{"compound": "CoCrCaP2", "space_group": "I-4m2", "method": "ML-r²SCAN", "highest plasma frequency [eV]": 3.01}
{"compound": "CoFeRa4SbAsO12", "space_group": "P21/c", "system": "at 300 K", "method": "ML-r2SCAN+U", "lattice thermal conductivity [W/(m K)]": 2.50}
{"compound": "Mg6LaCa5", "space_group": "R3", "method": "ML-r²SCAN", "transverse sound speed [km/s]": 2.67}
{"compound": "BiZnCsCl6", "space_group": "P312", "method": "ML-r2SCAN shifted to the HSE06 gap+SOC", "direct absorption at 589 nm [per μm]": 0.0}